At the ML-r2SCAN+rVV10 with HSE06 band edges level, P-3m1 MgBr2(0001) on R-3m Sb2Te3(0001) shows a CBO (MgBr2 − Sb2Te3) of 2.14 eV.
According to ML-DFT-r2SCAN, Y2TiZnGa9Bi (No. 71) has a visible light transmittance of a 10 nm film of 13.5 %.
According to ML-r2SCAN+rVV10 shifted to the HSE06 gap, CaBiAgTe2Se (No. 63) has a refractive index n (λ → ∞) of 3.68.
According to ML-r2SCAN+rVV10, C15H14F3B3O3 (No. 2) has a valence-band density-of-states effective mass of 8.4 m_0.